ML-DD-RSH-CAM predicts that As on S's site in HfS3 (Cmcm) (remark: further charges may be stable) has a transition level below conduction band (0/-1) of 0.61 eV.

ML-DD-RSH-CAM predicts that a Pm-on-Cu substitution in BaCuSF (barium copper sulfide fluoride) (No. 129) (remark: further charges may be stable; 4f levels left out) has a transition level below conduction band (0/-1) of 0.62 eV.

ML-HSE06 predicts that Mg on Ga's site in BiGaTeO6 (P312) (remark: further charges may be stable) has a transition level below conduction band (0/-1) of 3.41 eV.

ML-r2SCAN with HSE06 band edges gives a N-on-O substitution in weberite-type calcium pyroantimonate (remark: further charges may be stable) a transition level below conduction band (0/-1) of 1.90 eV.

ML-HSE06 gives a C-on-P substitution in ordered ZnGe₀.₅Si₀.₅P₂ (No. 82) (remark: further charges may be stable) a transition level below conduction band (0/-1) of 1.87 eV.

ML-r2SCAN with HSE06 band edges predicts that a Li-on-Sr substitution in SrCuAs (No. 194) (remark: further charges may be stable) has a transition level below conduction band (0/-1) of 0.53 eV.

ML-r2SCAN+rVV10 with HSE06 band edges gives Ni on Ge's site in Ge3SSe2 (P3m1) (remark: further charges may be stable) a transition level below conduction band (0/-1) of 0.51 eV.

ML-HSE06 predicts that O on I's site in ReI3 (P21/m) (remark: further charges may be stable) has a transition level below conduction band (0/-1) of 0.35 eV.

ML-HSE06 gives a N-on-S substitution in Bi₂AsS₂ (No. 12) (remark: further charges may be stable) a transition level below conduction band (0/-1) of 0.65 eV.

ML-r2SCAN+rVV10 with HSE06 band edges gives a Sb-on-Ge substitution in BaZnGeS₄ (No. 107) (remark: further charges may be stable) a transition level below conduction band (0/-1) of 1.32 eV.

ML-HSE06 gives N on S's site in SrAl2S4 (Fddd) (remark: further charges may be stable) a transition level below conduction band (0/-1) of 3.40 eV.

ML-HSE06 gives a Rh-on-Pb substitution in Pb(TeO₃)₂ (No. 14) (remark: further charges may be stable) a transition level below conduction band (0/-1) of 0.99 eV.